ML estimates for materials that may not exist (not simulated directly):

Crystal	Space group	Case	Method	Surface formation energy [J/m²]
(111)-oriented monoclinic MgYO4 surface	P2/c	-	ML-r2SCAN meta-GGA	0.85
(10-1)-oriented monoclinic ZnBi3Au surface	P21/m	-	ML-r2SCAN+rVV10	0.45
CaAu9Si2	I41/amd	(112) surface	ML-r2SCAN meta-GGA	0.79
Ru3ZnSi4	Pmm2	(120) surface	ML-r2SCAN meta-GGA	1.86
NbV2In2Rh5	P-3m1	(11-21) surface	ML-r2SCAN meta-GGA	1.78
(01-12)-oriented rhombohedral Er3Sc3Pb2N2 surface	R-3m	-	ML-r2SCAN meta-GGA	1.13
(10-12)-oriented hexagonal La7Ni3 surface	P63mc	-	ML-r2SCAN meta-GGA	0.82
(001)-oriented tetragonal SrNi2Si2 surface	I4/mmm	-	ML-r2SCAN meta-GGA	1.11
(120)-oriented orthorhombic Ag5Au2In surface	Pbam	-	ML-r2SCAN meta-GGA	0.86
Li2B3O4N	P21	(30-4) surface	ML-r2SCAN meta-GGA	0.88
(20-21)-oriented hexagonal PtSr surface	P63/mmc	-	ML-r2SCAN meta-GGA	0.81
(110)-oriented orthorhombic PdSi2 surface	Cmce	-	ML-r2SCAN meta-GGA	0.79
(010)-oriented monoclinic KFeSeS surface	Cc	-	ML-r2SCAN+rVV10	0.33
(103)-oriented tetragonal Li2MgSnTe4 surface	I-4	-	ML-r2SCAN meta-GGA	0.39
(150)-oriented orthorhombic Ba3Sr3Ca2 surface	Immm	-	ML-r2SCAN meta-GGA	0.36
(120)-oriented triclinic Y3Zn6As6Rh5Au4 surface	P1	-	ML-r2SCAN meta-GGA	1.02